Values estimated by a neural network for materials that may not exist (not calculations):

AlGaN2 (0001)/PtBi2 interface
functional: ML-r2SCAN with HSE06 band edges
remark: this method failed a lab check
Schottky barrier to the conduction band: 1.48 eV

MoNi3 on AlN(10-10)
functional: ML-r2SCAN with HSE06 band edges
remark: this method failed a lab check
Schottky barrier to the conduction band: 2.92 eV

HfH2 on Si(110)
functional: ML-r2SCAN with HSE06 band edges
remark: this method failed a lab check
Schottky barrier to the conduction band: 0.35 eV

ScPt3 on Si(111), with segregated Er
functional: ML-r2SCAN with HSE06 band edges
remark: this method failed a lab check; 4f levels left out
Schottky barrier to the conduction band: 0.56 eV

InAlAs2 (001)/Pt7Cu interface
functional: ML-r2SCAN with HSE06 band edges
remark: this method failed a lab check
Schottky barrier to the conduction band: 0.64 eV

ZrGe on CdS(0001)
functional: ML-r2SCAN with HSE06 band edges
remark: this method failed a lab check
Schottky barrier to the conduction band: -0.20 eV

ZrIr3 on 3C-SiC(110)
functional: ML-r2SCAN with HSE06 band edges
remark: this method failed a lab check
Schottky barrier to the conduction band: 0.65 eV

Rh2Si on AlGaN2(0001)
functional: ML-r2SCAN with HSE06 band edges
remark: this method failed a lab check
Schottky barrier to the conduction band: 1.99 eV

CaSi2 on SiGe(110)
functional: ML-r2SCAN with HSE06 band edges
remark: this method failed a lab check
Schottky barrier to the conduction band: 0.83 eV

4H-SiC (0001)/V3Rh interface
functional: ML-r2SCAN with HSE06 band edges
remark: this method failed a lab check
Schottky barrier to the conduction band: 1.09 eV

TiZn2 on α-Ga2O3(11-20)
functional: ML-r2SCAN with HSE06 band edges
remark: this method failed a lab check
Schottky barrier to the conduction band: 0.40 eV

LaB6 on CdSe(0001)
functional: ML-r2SCAN with HSE06 band edges
remark: this method failed a lab check
Schottky barrier to the conduction band: -0.38 eV